Machine-learning estimates, not calculations

* ferroelectric orthorhombic hafnium(IV) oxide, defect pair of substitutional N on the O site and substitutional Te on the O site (N$_{\mathrm{O}}$–Te$_{\mathrm{O}}$): estimated hybrid DFT (HSE06) (remark: shallow levels aren't counted) transition level above valence band (+5/+3) 1.23 eV
* wurtzite aluminium nitride (P6$_3$mc, #186), defect pair of substitutional As on the N site and substitutional Mg on the Al site (As$_{\mathrm{N}}$–Mg$_{\mathrm{Al}}$): surrogate hybrid DFT (HSE06) (remark: shallow levels aren't counted) transition level above valence band (+4/+3) 0.45 eV
* zirconium(IV) silicate (I4$_1$/amd, #141), defect pair of substitutional F on the O site and substitutional La on the Zr site (F$_{\mathrm{O}}$–La$_{\mathrm{Zr}}$): estimated hybrid DFT (HSE06) (remark: shallow levels aren't counted) transition level above valence band (0/-2) 5.71 eV
* rock-salt magnesium monoxide, defect pair of substitutional C on the O site and interstitial Cu (C$_{\mathrm{O}}$–Cu$_{\mathrm{i}}$): ML-predicted hybrid DFT (HSE06) (remark: shallow levels aren't counted) transition level above valence band (+2/+1) 2.13 eV
* C-type yttrium sesquioxide, defect pair of substitutional Ca on the Y site and interstitial Co (Ca$_{\mathrm{Y}}$–Co$_{\mathrm{i}}$): ML-predicted hybrid DFT (HSE06) (remark: shallow levels aren't counted) transition level above valence band (+2/+1) 1.24 eV
* wurtzite gallium mononitride (P6$_3$mc, #186), defect pair of substitutional C on the Ga site and substitutional Ti on the Ga site (C$_{\mathrm{Ga}}$–Ti$_{\mathrm{Ga}}$): surrogate hybrid DFT (HSE06) (remark: shallow levels aren't counted) transition level above valence band (+1/0) 2.99 eV
* anatase TiO2 (I41/amd), La on Ti's site next to Si on Ti's site: estimated hybrid DFT (HSE06) (remark: shallow levels aren't counted) transition level above valence band (0/-1) 1.19 eV
* wurtzite zinc monoxide, defect pair of interstitial Co and the Zn self-interstitial (Co$_{\mathrm{i}}$–Zn$_{\mathrm{i}}$): estimated hybrid DFT (HSE06) (remark: shallow levels aren't counted) transition level above valence band (+4/+3) 0.61 eV
* zinc-blende gallium monoarsenide (F-43m, #216), defect pair of substitutional Hf on the Ga site and the As vacancy (Hf$_{\mathrm{Ga}}$–V$_{\mathrm{As}}$): estimated hybrid DFT (HSE06) (remark: shallow levels aren't counted) transition level above valence band (0/-1) 1.09 eV
* zircon-type hafnium(IV) silicate, defect pair of substitutional Mn on the Si site and interstitial vanadium: estimated hybrid DFT (HSE06) (remark: shallow levels aren't counted) transition level above valence band (-2/-3) 6.55 eV
* bixbyite diindium trioxide, defect pair of substitutional Al on the In site and substitutional Fe on the In site (Al$_{\mathrm{In}}$–Fe$_{\mathrm{In}}$): ML-hybrid DFT (HSE06) (remark: shallow levels aren't counted) transition level above valence band (+2/+1) 0.27 eV
* α-quartz silicon(IV) oxide (P3$_2$21, #154), defect pair of substitutional K on the Si site and substitutional Mg on the Si site (K$_{\mathrm{Si}}$–Mg$_{\mathrm{Si}}$): ML-predicted hybrid DFT (HSE06) (remark: shallow levels aren't counted) transition level above valence band (-3/-5) 5.32 eV
* A-lanthanum sesquioxide, defect pair of substitutional Mo on the La site and substitutional P on the La site (Mo$_{\mathrm{La}}$–P$_{\mathrm{La}}$): ML-estimated hybrid DFT (HSE06) (remark: shallow levels aren't counted) transition level above valence band (-1/-2) 4.36 eV
* beta-Ga2O3 (C2/m), Mg on Ga's site next to interstitial N: ML-hybrid DFT (HSE06) (remark: shallow levels aren't counted) transition level above valence band (-1/-2) 3.33 eV
* diamond-cubic germanium, defect pair of Al at a substitutional site and interstitial Ni (Al$_{\mathrm{Ge}}$–Ni$_{\mathrm{i}}$): ML-predicted hybrid DFT (HSE06) (remark: shallow levels aren't counted) transition level above valence band (0/-1) 0.29 eV
* cubic Sc2O3 (Ia-3), W on Sc's site next to a vacancy of O: ML-estimated hybrid DFT (HSE06) (remark: shallow levels aren't counted) transition level above valence band (+2/+1) 3.5 eV